Estimates, from a fitted model

Columns: ML-estimated formation enthalpy [eV/atom]; ML-estimated atomic volume [Å³]; ML-estimated bulk modulus [GPa]; ML-estimated modulus of elasticity [GPa]; ML-estimated melting point [K]
AsAuS4: -0.06, 24.8, 15.0, 24, 670
TlCl3: -0.82, 28.7, 12.9, 16, 437
Sm3Mo2Br3Cl4O5: -2.46, 21.3, 36.2, 54, 1182
BrC: 0.10, 21.3, 12.1, 16, 574
Ba3SiSe6O23: -1.58, 15.00, 41.7, 55, 892
Cd2Sn: -0.01, 25.5, 45.9, 43, 522
KZnI3: -1.14, 39.0, 12.5, 16, 626
Cs3Sc2Br9: -2.11, 34.7, 14.3, 21, 1023
Al2In: 0.04, 19.84, 63, 46, 691
Bi3Pt2Se3I11: -0.35, 35.7, 16.8, 22, 665
HfC2: -0.48, 11.00, 216, 300, 2984
PdIn4: -0.30, 23.2, 62, 62, 616
Ni2MnCu: -0.13, 11.91, 142, 170, 1446
SeO: -0.55, 18.76, 18.6, 28, 496
Ca3Ti2O7: -3.42, 11.87, 155, 210, 2086
YbHg5Ir: -0.25, 21.9, 73, 63, 924
MgIrF6 (R-3): -2.45, 12.69, 22.6, 51, 884
Gd3Al11: -0.39, 19.52, 79, 120, 1501
OS: -0.85, 19.49, 9.1, 16, 289
Rb4GeBr6: -1.63, 37.0, 11.9, 16, 762
F4Mn (P2_1/c): -2.33, 12.37, 18.8, 41, 523
NbH: -0.23, 10.17, 175, 180, 1546
MnBr: -0.84, 24.3, 23.1, 31, 1045
TeO4: -0.46, 13.43, 38.7, 100, 661